Properties predicted by machine learning for known or invented materials.

With ML-r2SCAN+rVV10 with HSE06 band edges, we obtain for the monolayer SnO/In(001) interface (remark: this method failed a lab check) an electron barrier of 1.67 eV.

Calculations on Li2SSeZn (R3m) with ML-r²SCAN yield a static dielectric constant of 8.9.

Calculations on Sr7InSn9Au18 intermetallic (P4/mmm) with ML-r²SCAN yield an estimated band gap of 0.00 eV.

With an ML model of a learned potential, we obtain for non-crystalline Si0.41Al0.33Y0.26O1.157N0.365 a density of 3.50 g/cm³.